Neither calculated nor measured, every value below is a machine-learned model's estimate of what the named method would find. Some random noise has been added.

For substitutional Zr on the Si site and the N_O substitutional defect on neighbouring sites in α-quartz SiO2 (remark: all defects neutral), the ML-predicted HSE06 pairwise binding energy is about 0.4 eV.
For a system consisting of the Ni interstitial as a nearest neighbour of substitutional Ba on the La site in rhombohedral LaAlO3, the ML-predicted HSE06 binding energy (neutral pair relative to its separate neutral parts, positive if bound) is 4.3 eV.
Estimated neutral complex binding energy for the Bi_Si substitutional defect directly beside the S-on-N substitution in β-Si3N4 (ML-predicted HSE06): 3.1 eV.
In this work, the pair binding energy (neutral charge states, negative if unbound) for substitutional Br on the S site adjacent to a single Se atom replacing S in monolayer MoS2 at the ML-predicted HSE06 level is about 0.73 eV.
Here the neutral binding energy (referenced to the two isolated neutral defects, positive if pairing is favoured) for interstitial Mn adjacent to a single Si atom replacing Hf in monoclinic HfO2 is given by ML-predicted HSE06 as 2.1 eV.
The ML-predicted HSE06 data give the binding energy (neutral pair relative to its separate neutral parts, positive if bound) for a pair of adjacent defects in β-Ga2O3 comprising a single La atom replacing Ga and the O monovacancy as 1.0 eV.
Property: pair binding energy; system: the first-neighbour pair formed by the Pt_i defect and the Na interstitial in 4H-SiC (remark: all defects neutral); ML-predicted HSE06 value: 2.06 eV.
